Y2IrGa8 (P4/mmm, #123) by ML-r2SCAN → resistivity times mean free path along best axis 12.7 ×10⁻¹⁶ Ω m²
CaZr2Ir2 (I4/mmm) by ML-r2SCAN → resistivity times mean free path along best axis 14.8 ×10⁻¹⁶ Ω m²
Ni4Ru3 (I4/mmm, #139) by ML-r2SCAN → resistivity times mean free path along best axis 5.32 ×10⁻¹⁶ Ω m²
Pd3GaGe3 (C2/m) by ML-r2SCAN → resistivity times mean free path along best axis 13.5 ×10⁻¹⁶ Ω m²
Zn2Sn3Ge (I-4m2) by ML-r2SCAN → resistivity times mean free path along best axis 51.3 ×10⁻¹⁶ Ω m²
CuAu3In (P21/m) by ML-r2SCAN → resistivity times mean free path along best axis 9.7 ×10⁻¹⁶ Ω m²
V3CrMn2 (P4/mmm, #123) by ML-r2SCAN → resistivity times mean free path along best axis 11.9 ×10⁻¹⁶ Ω m²
VNiPt2 (R-3m) by ML-r2SCAN → resistivity times mean free path along best axis 8.6 ×10⁻¹⁶ Ω m²
Zr2AsPt8Se (Cmcm, #63) by ML-r2SCAN → resistivity times mean free path along best axis 17.9 ×10⁻¹⁶ Ω m²
SbPd4Zn5 (P3m1, #156) by ML-r2SCAN → resistivity times mean free path along best axis 12.3 ×10⁻¹⁶ Ω m²
La3Sc2InCu3Sn (C2/m) by ML-r2SCAN → resistivity times mean free path along best axis 25.7 ×10⁻¹⁶ Ω m²
Sr2O4YSi3 (P-4m2, #115) by ML-r2SCAN → resistivity times mean free path along best axis 24.0 ×10⁻¹⁶ Ω m²